# Neural-network predictions

With ML-DFT-r2SCAN, we obtain for Mg6Ag2In (Immm) an ε2 at 1.25 eV excluding the intraband (Drude) term of 50.5.

With ML-DFT-r2SCAN, we obtain for Sn3In2Sr (#15) an ε2 at 1.25 eV excluding the intraband (Drude) term of 50.0.